Neural-network predictions for possibly hypothetical materials

Q: What does ML-r2SCAN+rVV10 give for MgCs₂P₂S₆ [P2₁/c]?
A: The effective mass of electrons is 1.11 m0.

Q: What does ML-r2SCAN+rVV10 with HSE06 band edges give for the Mo (111)–1L-antimonene interface (remark: this method failed a lab check)?
A: The Φ_Bn is 1.03 eV.

Q: What does ML-r2SCAN+rVV10 give for Pd₃As₂Se₄ [Pbca]?
A: The estimated band gap is 0.00 eV.

Task: estimate the ML-DFT (r2SCAN) result for the interface between RhIn and Ga₂AsSb (110).
Answer: interfacial energy per unit area (γ_int) 0.54 J/m²

Q: What does ML-r2SCAN+rVV10 with HSE06 band edges give for the I4₁/a CaWO₄ (001)/P6₃mc ZnO (101̄0) interface?
A: The band offset VBM(CaWO₄) − VBM(ZnO) is -1.55 eV.

Task: estimate the ML-DFT (r2SCAN) result for a neutral O vacancy in TaRuBaO₆ [P312] (μ_O at the O-rich limit).
Answer: ΔE_f 3.38 eV

Q: What does ML-DFT (r2SCAN) give for dilute-limit Co incorporation in Ir [Fm3̄m]?
A: The E_sol relative to the pure solute element is 0.12 eV.

Q: What does ML-DFT (r2SCAN) give for Na₃VO₁₀S₂ [P2/m] (remark: without LO-TO splitting)?
A: The highest phonon wavenumber at q = 0 (without LO–TO splitting) is 1297 cm⁻¹.